Approximate values: calculated results with some random noise added.

Property: metastable (-2/-1) CTL below the CBM; system: the Mg_Hf-Hᵢ complex in o-HfO₂ (Pca2₁); approximate hybrid DFT (HSE06) value: about 0.03 eV.
Entry for a TiB₂ (101̄2) contact on AgCd₂GaS₄ (100) (remark: this method failed a lab check: a barrier's change between two metals on one substrate): approximate r2SCAN+rVV10 with HSE06 band edges p-type SBH = about 2.3 eV.
We report the approximate hybrid DFT (HSE06) (0/+1) CTL above the VBM for F_C in 4H-CSi as about 2.70 eV.
For the metastable (-2/-1) CTL above the VBM of N on O's site next to interstitial H in monoclinic ZrO2 (P21/c), approximate hybrid DFT (HSE06) yields about 3.98 eV.
Evaluating the segregation energy normalised per defect for the Mo Σ3(112) grain boundary with O substituted at the loose site (2× supercell) with approximate LDA (VASP, on a learned potential's structure, mesh ang: 40) gives 0.12 eV.
Modelling the Nb_W-V_W complex in 2H-Se₂W with approximate DFT (r2SCAN), one finds that the pairing energy for Nb_W[-1] + V_W[-2] -> (Nb_W–V_W)[-3] (positive means attraction) is about -0.4 eV.
For reference, the approximate DFT (r2SCAN) (0/+2) CTL above the VBM for interstitial H next to interstitial H in monoclinic ZrO2 (P21/c) is 2.8 eV.
For Ga_Mg in periclase (MgO), the approximate DFT (r2SCAN) (-1/+1) CTL above the VBM is about 4.7 eV.
Method: approximate PBE0; property: (+4/+6) CTL above the VBM; structure: the C_O-C_O complex in β-Ga₂O₃ (C2/m) (remark: C_O–C_O(+6) may not be converged; C_O–C_O(+4) may not be converged; the host may rearrange around C_O–C_O(+4); the host may rearrange around C_O–C_O(+6)); value: about 0.96 eV.
Modelling the N_O-N_O complex in beta-Ga₂O₃ (C2/m) with approximate hybrid DFT (HSE06), one finds that the pairing energy for neutral pair from neutral constituents (positive means attraction) is 1.8 eV.
Result for V_Rh-mediated Au_Rh diffusion in fcc Rh (Fm3̄m), approximate DFT (r2SCAN) level, diffusion activation energy: 4.02 eV.
Within approximate hybrid DFT (HSE06), the pairing energy for neutral pair from neutral constituents (positive means attraction) for S on C's site next to a vacancy of C in 4H-SiC (P63mc) comes to about 3.14 eV.
In the approximate hybrid DFT (HSE06) description of substitutional Sb on the As site at the Al₀.₂₅Ga₀.₇₅As/GaAs(001) interface (2D concentration of 1.56×10¹⁴ atoms per cm²), the segregation energy from bulk GaAs is about 0.0 eV.
